Machine-learning estimates, not calculations

When Ag on Zr's site next to Sc on Zr's site in monoclinic ZrO2 in P21/c is calculated with surrogate HSE06 hybrid DFT (remark: shallow levels aren't counted), the transition level above valence band (0/-1) is 0.92 eV. We ran ML-predicted HSE06 hybrid DFT on a Be–Ca defect pair (Be_i–Ca_Al) in wurtzite aluminum nitride in P6_3mc, No. 186 (remark: shallow levels aren't counted) and found that its transition level above valence band (+2/+1) is 0.12 eV.